{"compound": "amorphous Zn80Sr20 oxide", "method": "ML-r2SCAN+rVV10", "remark": "a learned potential made the glass", "modulus of elasticity [GPa]": 74}
{"compound": "a-Fe59Co13Hf8B20", "method": "ML-DFT (r2SCAN)", "remark": "a learned potential made the glass; the modulus is about 15% above a fully relaxed glass's", "modulus of elasticity [GPa]": 168}
{"compound": "amorphous Ta67Al25Pb8 oxide", "method": "ML-r2SCAN+rVV10", "remark": "a learned potential made the glass", "modulus of elasticity [GPa]": 86}
{"compound": "non-crystalline 95.3HfO2·4.7In2O3", "method": "ML-r2SCAN+rVV10", "remark": "a learned potential made the glass", "modulus of elasticity [GPa]": 147}